amorphous Nd0.7Be0.3O0.98N0.25 on GaN; ML-r2SCAN with hybrid band edges (remark: a learned potential made the glass; this method failed a lab check; 4f levels left out); electron barrier: 1.09 eV
tetragonal ZrNb12N in I4/mmm; ML-GGA-PBEsol; phonon-limited resistivity at 300 K: 34.0 μΩ cm
tetragonal Ga3Fe2Ni4Pt24 in I4; ML-r²SCAN; shear modulus: 78 GPa
(010) monoclinic Al4Ga4Si9N20 surface in P2/c; ML-r²SCAN; surface energy: 2.07 J/m²